{"formula": "RhSn contact to β-Ga2O3 (100)", "xc": "ML-r2SCAN with HSE06 band edges", "remark": "this method failed a lab check", "electron injection barrier [eV]": 0.58}
{"formula": "VB2 contact to c-BN (001)", "xc": "ML-r2SCAN with HSE06 band edges", "remark": "this method failed a lab check", "electron injection barrier [eV]": 2.84}
{"formula": "Gd3Si5 contact to AlN (10-10)", "xc": "ML-r2SCAN with HSE06 band edges", "remark": "this method failed a lab check; 4f levels left out", "electron injection barrier [eV]": 2.40}
{"formula": "Zr2Ni contact to Ge (110)", "xc": "ML-r2SCAN with HSE06 band edges", "remark": "this method failed a lab check", "electron injection barrier [eV]": 0.55}
{"formula": "Ti3AlC2 on Si(110)", "xc": "ML-r2SCAN with HSE06 band edges", "remark": "this method failed a lab check", "electron injection barrier [eV]": 0.35}
{"formula": "YIn contact to ZnTe (110)", "xc": "ML-r2SCAN with HSE06 band edges", "remark": "this method failed a lab check", "electron injection barrier [eV]": 0.69}
{"formula": "VCoSi contact to ZnS (110)", "xc": "ML-r2SCAN with HSE06 band edges", "remark": "this method failed a lab check", "electron injection barrier [eV]": 1.40}
{"formula": "Zr3Co on β-Ga2O3(100)", "xc": "ML-r2SCAN with HSE06 band edges", "remark": "this method failed a lab check", "electron injection barrier [eV]": 0.10}
{"formula": "YIn3 contact to c-BN (001)", "xc": "ML-r2SCAN with HSE06 band edges", "remark": "this method failed a lab check", "electron injection barrier [eV]": 3.18}
{"formula": "VB2 contact to BP (110)", "xc": "ML-r2SCAN with HSE06 band edges", "remark": "this method failed a lab check", "electron injection barrier [eV]": 1.27}
{"formula": "ErAu2 on c-BN(001)", "xc": "ML-r2SCAN with HSE06 band edges", "remark": "this method failed a lab check; 4f levels left out", "electron injection barrier [eV]": 3.19}
{"formula": "Sc2Sb contact to Si (110), with S segregated at the interface", "xc": "ML-r2SCAN with HSE06 band edges", "remark": "this method failed a lab check", "electron injection barrier [eV]": 0.30}
{"formula": "Zr2Si contact to InAlAs2 (110)", "xc": "ML-r2SCAN with HSE06 band edges", "remark": "this method failed a lab check", "electron injection barrier [eV]": 0.43}
{"formula": "YCu2 on Si(110), with segregated Al", "xc": "ML-r2SCAN with HSE06 band edges", "remark": "this method failed a lab check", "electron injection barrier [eV]": 0.46}
{"formula": "PtGe on O-terminated diamond(001)", "xc": "ML-r2SCAN with HSE06 band edges", "remark": "this method failed a lab check", "electron injection barrier [eV]": 3.10}
{"formula": "NbNi3 contact to H-terminated diamond (111)", "xc": "ML-r2SCAN with HSE06 band edges", "remark": "this method failed a lab check", "electron injection barrier [eV]": 4.57}
{"formula": "TiIr contact to ZnS (110)", "xc": "ML-r2SCAN with HSE06 band edges", "remark": "this method failed a lab check", "electron injection barrier [eV]": 1.23}
{"formula": "Mg contact to ZnO (0001)", "xc": "ML-r2SCAN with HSE06 band edges", "remark": "this method failed a lab check", "electron injection barrier [eV]": -0.18}
{"formula": "YC2 contact to O-terminated diamond (001)", "xc": "ML-r2SCAN with HSE06 band edges", "remark": "this method failed a lab check", "electron injection barrier [eV]": 3.70}
{"formula": "TiNi contact to ZnTe (110)", "xc": "ML-r2SCAN with HSE06 band edges", "remark": "this method failed a lab check", "electron injection barrier [eV]": 0.82}
{"formula": "Ru2Si contact to GaN (000-1)", "xc": "ML-r2SCAN with HSE06 band edges", "remark": "this method failed a lab check", "electron injection barrier [eV]": 0.78}
{"formula": "VPt3 contact to GaN (000-1)", "xc": "ML-r2SCAN with HSE06 band edges", "remark": "this method failed a lab check", "electron injection barrier [eV]": 1.34}
{"formula": "HfGe contact to GaN (0001)", "xc": "ML-r2SCAN with HSE06 band edges", "remark": "this method failed a lab check", "electron injection barrier [eV]": 0.66}
{"formula": "Ta5Si3 contact to Cd2SeTe (001)", "xc": "ML-r2SCAN with HSE06 band edges", "remark": "this method failed a lab check", "electron injection barrier [eV]": 0.01}